Estimates for ideal, clean interfaces

compound & functional & remark & ideal work of separation [J/m^2] \\
\hline
Fm-3m LaN(100) on Fm-3m SrS(100) & estimated r2SCAN+rVV10 & - & 0.5 \\
AlSb(111)B on a GaSb(111)A substrate & estimated r2SCAN+rVV10 & - & 2.14 \\
Pm-3m NbIr3(110) on F-43m ErNiSb(110) & estimated r2SCAN+rVV10 & this method failed a lab check: work of separation & 3.64 \\
R-3m Sb(0001) on Pm-3m TbHg(110) & estimated r2SCAN+rVV10 & - & 1.3 \\
Co(0001)–β-silicon nitride-type Si$_{3}$N$_{4}$(0001) interface & estimated r2SCAN+rVV10 & this method failed its lab check & 2.64 \\
Al(111) on a CsHgF$_{3}$(100) substrate & estimated r2SCAN+rVV10 & this method failed a lab check: work of separation & 2.7 \\
HfRu(100) on a SrAs(10$\bar{1}$0) substrate & estimated r2SCAN+rVV10 & this method failed a lab check: work of separation & 2.44 \\
Be(0001)–ZnF$_{2}$(100) interface & estimated r2SCAN+rVV10 & this method has passed no lab check, and failed one on pairs that react & 1.34 \\